# Approximate values from a learned model for possibly hypothetical materials

Formula & Space group & Theory & Bulk modulus K [GPa] \\
\hline
ZrTiGe & P-62m & ML-DFT (r2SCAN) & 136 \\
Os2WS3I27 & Cmme & ML-r2SCAN+U+rVV10 & 12.0 \\